Surrogate-model predictions

A pair made of lithium at the tin position and zinc at the tin position in rutile SnO<sub>2</sub> was studied in estimated HSE06, where its pair binding energy (positive = bound) for p-type limit, E<sub>F</sub> = E<sub>v</sub> equals 1.18 eV.
Within ML-estimated HSE06, Na on Si's site next to Ti on Si's site in β-Si3N4 in P63/m is found to have a pair binding energy (positive = bound) for Na<sub>Si</sub>′′ + Ti<sub>Si</sub><sup>×</sup> -> (Na<sub>Si</sub>–Ti<sub>Si</sub>)′′ of 0.43 eV.
Within ML-predicted HSE06, a pair made of beryllium at the aluminum position and carbon at the oxygen position in theta-Al<sub>2</sub>O<sub>3</sub> is found to have a pair binding energy (positive = bound) for Be<sub>Al</sub><sup>•</sup> + C<sub>O</sub><sup>••••</sup> -> (Be<sub>Al</sub>–C<sub>O</sub>)<sup>•••••</sup> of 3.93 eV.
Within ML-predicted HSE06, a pair made of lutetium at the hafnium position and niobium at the hafnium position in ferroelectric orthorhombic HfO<sub>2</sub> is found to have a pair binding energy (positive = bound) for Lu<sub>Hf</sub>′ + Nb<sub>Hf</sub><sup>•</sup> -> (Lu<sub>Hf</sub>–Nb<sub>Hf</sub>)<sup>×</sup> of 0.27 eV.
Within surrogate HSE06, a pair made of iron at the gallium position and strontium at the gallium position in hexagonal GaN is found to have a pair binding energy (positive = bound) for Fe<sub>Ga</sub><sup>×</sup> + Sr<sub>Ga</sub><sup>×</sup> -> (Fe<sub>Ga</sub>–Sr<sub>Ga</sub>)<sup>×</sup> of 0.41 eV.
A pair made of gallium at the silicon position and selenium at the silicon position in 4H-SiC was studied in ML-predicted HSE06, where its pair binding energy (positive = bound) for Ga<sub>Si</sub>′ + Se<sub>Si</sub><sup>••</sup> -> (Ga<sub>Si</sub>–Se<sub>Si</sub>)<sup>•</sup> equals 0.98 eV.
A pair made of iron at the silicon position and tellurium at the oxygen position in low quartz (SiO<sub>2</sub>) was studied in estimated HSE06, where its pair binding energy (positive = bound) for neutral pair from neutral constituents equals 2.36 eV.
A pair made of copper at the aluminum position and sulfur at the oxygen position in rhombohedral LaAlO<sub>3</sub> was studied in ML-estimated HSE06, where its pair binding energy (positive = bound) for Cu<sub>Al</sub>′′ + S<sub>O</sub><sup>×</sup> -> (Cu<sub>Al</sub>–S<sub>O</sub>)′′ equals 0.6 eV.
Within surrogate HSE06, a pair made of phosphorus at a substitutional site and cobalt in an interstitial position in Si-I is found to have a pair binding energy (positive = bound) for P<sub>Si</sub><sup>•</sup> + Co<sub>i</sub><sup>×</sup> -> (P<sub>Si</sub>–Co<sub>i</sub>)<sup>•</sup> of -0.05 eV.
A pair made of beryllium at the zirconium position and hydrogen in an interstitial position in monoclinic ZrO<sub>2</sub> in P2<sub>1</sub>/c was studied in ML-estimated HSE06, where its pair binding energy (positive = bound) for Be<sub>Zr</sub>′′ + H<sub>i</sub><sup>•</sup> -> (Be<sub>Zr</sub>–H<sub>i</sub>)′ equals 1.4 eV.
A pair made of fluorine at a substitutional site and nitrogen at a substitutional site in cubic diamond (C) was studied in ML-HSE06, where its pair binding energy (positive = bound) for F<sub>C</sub><sup>×</sup> + N<sub>C</sub><sup>•</sup> -> (F<sub>C</sub>–N<sub>C</sub>)<sup>•</sup> equals 3.16 eV.
Within estimated HSE06, a pair made of calcium at the aluminum position and manganese at the aluminum position in wurtzite AlN in P6<sub>3</sub>mc is found to have a pair binding energy (positive = bound) for Ca<sub>Al</sub><sup>×</sup> + Mn<sub>Al</sub><sup>••</sup> -> (Ca<sub>Al</sub>–Mn<sub>Al</sub>)<sup>••</sup> of 0.37 eV.
A pair made of niobium at the boron position and silicon at the nitrogen position in c-BN was studied in ML-predicted HSE06, where its pair binding energy (positive = bound) for n-type limit, E<sub>F</sub> = E<sub>c</sub> equals 0.55 eV.
A pair made of niobium at the strontium position and rhenium at the strontium position in tetragonal SrTiO<sub>3</sub> in I4/mcm was studied in ML-estimated HSE06, where its pair binding energy (positive = bound) for neutral pair from neutral constituents equals 0.41 eV.
A pair made of carbon at the indium position and antimony at the indium position in CuAu-I ordered In<sub>0.5</sub>Ga<sub>0.5</sub>As in P-4m2 (an ordered alloy) was studied in estimated HSE06, where its pair binding energy (positive = bound) for n-type limit, E<sub>F</sub> = E<sub>c</sub> equals 0.06 eV.
Within surrogate HSE06, a pair made of carbon at the oxygen position and fluorine in an interstitial position in B1 MgO is found to have a pair binding energy (positive = bound) for C<sub>O</sub><sup>••••</sup> + F<sub>i</sub><sup>•</sup> -> (C<sub>O</sub>–F<sub>i</sub>)<sup>•••••</sup> of 4.02 eV.